Surrogate-model predictions

With estimated r2SCAN+rVV10, we obtain for orthorhombic TiSi(210)/orthorhombic BeSiN2(010) (remark: this method failed a lab check: work of separation) a work of separation (WoS) of 2.01 J/m2. With estimated r2SCAN+rVV10, we obtain for tetragonal HfH2(101)/tetragonal MnPt(001) a work of separation (WoS) of 3.15 J/m2. Calculations on cubic SmRh(111)/cubic BN(111)B with estimated r2SCAN+rVV10 (remark: this method failed a lab check: work of separation) yield a work of separation (WoS) of 3.47 J/m2. With estimated r2SCAN+rVV10, we obtain for Ti(0001) on LaPO4(010) (monazite structure) (remark: this method failed a lab check: a work of adhesion's change between two substrates) an interfacial cleavage energy of 1.23 J/m2. Calculations on hexagonal CoSn(10-10)/cubic NiSi2(111) with estimated r2SCAN+rVV10 yield a work of separation (WoS) of 2.44 J/m2. Calculations on hexagonal Hf3Al3C5(0001)/cubic ZrC(100) with estimated r2SCAN+rVV10 yield a work of separation (WoS) of 2.5 J/m2. Calculations on hexagonal NiSb(0001)/hexagonal YB2(11-20) with estimated r2SCAN+rVV10 yield a work of separation (WoS) of 3.51 J/m2. Calculations on tetragonal Ba2ZnN2(110)/trigonal Ho2O2Se(0001) with estimated r2SCAN+rVV10 yield a work of separation (WoS) of 0.78 J/m2. With estimated r2SCAN+rVV10, we obtain for monoclinic ZrTe3(10-1)/cubic RhSi(110) a work of separation (WoS) of 1.09 J/m2. With estimated r2SCAN+rVV10, we obtain for Pnnm PtGe2(110) on Pnma GeS(001) (remark: this method failed a lab check: work of separation) a work of separation (WoS) of 0.49 J/m2. With estimated r2SCAN+rVV10, we obtain for I4/mcm TiSb2(101) on Fm-3m ZrN(100) a work of separation (WoS) of 1.64 J/m2. Calculations on tetragonal Zr2Ni(110)/trigonal Ti6O(10-10) with estimated r2SCAN+rVV10 yield a work of separation (WoS) of 4.16 J/m2. With estimated r2SCAN+rVV10, we obtain for hexagonal MnSb(10-11)/tetragonal Ti5Se4(100) a work of separation (WoS) of 1.07 J/m2. Calculations on cubic Rh2P(111)/orthorhombic Ca3GeO(110) with estimated r2SCAN+rVV10 (remark: this method failed a lab check: work of separation) yield a work of separation (WoS) of 2.14 J/m2. With estimated r2SCAN+rVV10, we obtain for F-43m BN(100) on Fm-3m Na2Te(111) a work of separation (WoS) of 0.64 J/m2. With estimated r2SCAN+rVV10, we obtain for Pm-3m TaIr3(111) on Cmc21 Zn2PN3(100) (remark: this method failed a lab check: work of separation) a work of separation (WoS) of 2.22 J/m2. Calculations on orthorhombic BaAg2(011)/cubic SmRh(100) with estimated r2SCAN+rVV10 yield a work of separation (WoS) of 2.06 J/m2. With estimated r2SCAN+rVV10, we obtain for orthorhombic Ga(111)/hexagonal Ba4Ta2O9(10-10) (remark: this method failed a lab check: work of separation) a work of separation (WoS) of 0.72 J/m2. With estimated r2SCAN+rVV10, we obtain for rhombohedral MnTiO3(10-14)/monoclinic HfS3(001) a work of separation (WoS) of 0.38 J/m2. With estimated r2SCAN+rVV10, we obtain for rhombohedral Sb(0001)/cubic K2PtCl6(111) (remark: this method failed a lab check: work of separation) a work of separation (WoS) of 0.27 J/m2. With estimated r2SCAN+rVV10, we obtain for orthorhombic YSi(111)/cubic RbCaF3(100) (remark: this method failed a lab check: work of separation) a work of separation (WoS) of 0.79 J/m2. Calculations on cubic ZrN(100)/cubic DyH2(110) with estimated r2SCAN+rVV10 yield a work of separation (WoS) of 1.5 J/m2. With estimated r2SCAN+rVV10, we obtain for Pm-3m AuZn(110) on C2/m Sc2Si2O7(110) (remark: this method failed a lab check: work of separation) a work of separation (WoS) of 0.66 J/m2. Calculations on Cmc21 BaMgF4(010) on Fm-3m PbS(110) with estimated r2SCAN+rVV10 yield a work of separation (WoS) of 0.61 J/m2. Calculations on tetragonal CrO2(101)/orthorhombic PtSi(011) with estimated r2SCAN+rVV10 yield a work of separation (WoS) of 2.44 J/m2. With estimated r2SCAN+rVV10, we obtain for Fm-3m YSe(100) on Fm-3m ScAs(100) a work of separation (WoS) of 1.41 J/m2. With estimated r2SCAN+rVV10, we obtain for the Mg(0001)/brookite-type TiO2(001) interface (remark: this method failed a lab check: a work of adhesion's change between two substrates) an interfacial cleavage energy of 1.39 J/m2. Calculations on the Ni(111)/Ta2B(101) interface with estimated r2SCAN+rVV10 (remark: this method has passed no lab check, and failed one on pairs that react) yield an interfacial cleavage energy of 4.61 J/m2. With estimated r2SCAN+rVV10, we obtain for cubic V3Ge(100)/cubic Ag(111) a work of separation (WoS) of 2.25 J/m2. Calculations on cubic YH2(110)/cubic ZrO2(110) with estimated r2SCAN+rVV10 (remark: this method failed a lab check: work of separation) yield a work of separation (WoS) of 2.97 J/m2. With estimated r2SCAN+rVV10, we obtain for orthorhombic ScGe(010)/tetragonal Ba2ZrS4(001) (remark: this method failed a lab check: work of separation) a work of separation (WoS) of 0.93 J/m2. Calculations on hexagonal TaSi2(0001)/cubic AgBr(111) with estimated r2SCAN+rVV10 (remark: this method failed a lab check: work of separation) yield a work of separation (WoS) of 1.34 J/m2.